Estimates, from a fitted model

For each compound: ML-estimated static relative permittivity; ML-estimated energy gap [eV]
Ba<sub>2</sub>LaTaO<sub>6</sub> 39.7 4.48
ZnCd<sub>2</sub>Ge<sub>2</sub>P<sub>2</sub>O<sub>12</sub> 9.0 4.85
NiHfNb<sub>2</sub>O<sub>8</sub> (space group P2/c) 22.0 3.10
PbTi<sub>0.66</sub>Hf<sub>0.34</sub>O<sub>3</sub> 293 3.71
Sr<sub>2</sub>PrNbO<sub>6</sub> 32.6 3.81
NdTaSiO<sub>6</sub> 24.8 4.55
La<sub>1.2</sub>Sr<sub>2.7</sub>IrO<sub>6.95</sub>P<sub>0.4</sub> 15.2 2.28
Na3Ta3Nb4O19 37.4 3.60
La2NiSnO6 19.9 3.15
CsC<sub>3</sub> 5.8 4.15
Ho2S2O 16.4 3.14
Na<sub>1.8</sub>Mo<sub>3.6</sub>Ir<sub>2.4</sub>Se<sub>6</sub> 16.2 0.49
Tb<sub>2</sub>MnCuO<sub>6</sub> 17.6 1.36
Mn<sub>4</sub>Co<sub>6</sub>P<sub>7</sub>Br<sub>3</sub>O<sub>26</sub> 7.9 3.76
HgSeS3 15.3 2.07
SrBr<sub>2</sub>O<sub>6</sub> 6.9 5.31